These calculated values have been blurred a little, so none is exact

Formula  System  Functional  Remark  Result
baddeleyite-type HfO2  Y_Hf-S_O pair  approximate HSE06 hybrid DFT  the host may rearrange around S_O–Y_Hf(+5); S_O–Y_Hf(+5) may not be converged; a level of S_O–Y_Hf may be missing  transition level ε(+5/+3) measured from the VBM 1.53 eV
monoclinic ZrO2  Ta_Zr-Ge_Zr pair  approximate HSE06 hybrid DFT  -  transition level ε(+2/+1) measured from the VBM 0.26 eV
sapphire (Al2O3)  V_O-Si_Al pair  approximate HSE06 hybrid DFT  Si_Al–v_O(-3) can rearrange into a lower defect; Si_Al–v_O can rearrange into a lower defect  transition level ε(-2/-3) measured from the VBM 7.83 eV
beta-Si3N4  V_N defect  approximate HSE06 hybrid DFT  -  transition level ε(+1/0) measured from the VBM 2.88 eV